Properties predicted by machine learning for known or invented materials (not calculations)

Formula; Theory; Remark; Effective work function [eV]
Re3Hf on amorphous Al2O3 with 2 O/nm² between them; ML-r2SCAN; "a learned potential made the glass; this method failed a lab check"; 4.07
crystalline TiSc–ZrO2 interface, with 7 interfacial O atoms per nm²; ML-r2SCAN; "a learned potential made the glass; this method failed a lab check"; 3.44
crystalline W3Sc–HfSiO4 interface, with 2 interfacial O atoms per nm²; ML-r2SCAN; "a learned potential made the glass; this method failed a lab check"; 4.13
crystalline Ag3Ti–HfSiO4 interface; ML-r2SCAN; "a learned potential made the glass; this method failed a lab check"; 4.17
crystalline Ta3TiN4–ZrO2 interface, with 2 interfacial O atoms per nm²; ML-r2SCAN; "a learned potential made the glass; this method failed a lab check"; 3.96
Au3Sn–HfO2 interface; ML-r2SCAN; "a learned potential made the glass; this method failed a lab check"; 4.45
NiPb on amorphous HfO2; ML-r2SCAN; "a learned potential made the glass; this method failed a lab check"; 4.20
Be3Zn–HfO2 interface, with 7 interfacial O atoms per nm²; ML-r2SCAN; "a learned potential made the glass; this method failed a lab check"; 3.60
Al3W–HfSiO4 interface; ML-r2SCAN; "a learned potential made the glass; this method failed a lab check"; 4.00
crystalline NbFeN2 on amorphous HfO2 with 7 O/nm² between them; ML-r2SCAN; "a learned potential made the glass; this method failed a lab check"; 5.26
crystalline Ga3Ni–ZrO2 interface; ML-r2SCAN; "a learned potential made the glass; this method failed a lab check"; 3.94
crystalline AlZn–ZrO2 interface; ML-r2SCAN; "a learned potential made the glass; this method failed a lab check"; 3.64
W3V–HfSiO4 interface; ML-r2SCAN; "a learned potential made the glass; this method failed a lab check"; 4.19
crystalline IrTa–Al2O3 interface, with 4.5 interfacial O atoms per nm²; ML-r2SCAN; "a learned potential made the glass; this method failed a lab check"; 4.75
crystalline Ti3Mo on amorphous Al2O3 with 4.5 O/nm² between them; ML-r2SCAN; "a learned potential made the glass; this method failed a lab check"; 3.77
IrLu–HfSiO4 interface; ML-r2SCAN; "a learned potential made the glass; this method failed a lab check"; 3.88